Estimates, from a fitted model

For each compound: ML-estimated band gap [electron-volts]; ML-estimated enthalpy of formation [eV/at.]; ML-estimated high-frequency dielectric constant; ML-estimated polycrystalline Young's modulus [GPa]
GeSbTe$_3$ 0.43 -0.13 23.8 39.0
LaNdO$_3$ 5.06 -3.74 4.35 152
Sc$_2$Se$_{0.2}$Te$_{2.8}$ (F$\bar{4}$3m, #216) 0.62 -1.43 10.8 64
Tl$_4$CuSb$_2$Cl$_{12}$ 1.74 -1.00 4.38 21.4
OsIn2 0.13 0.01 19.9 178
Cs$_{0.3}$Tl$_{1.7}$InGaSe$_4$ 1.78 -0.66 7.0 33.6
CaPd(IO$_3$)$_4$ (P1, #1) 1.97 -0.74 4.12 44.5
In$_2$PtS$_4$ 1.52 -0.65 7.6 57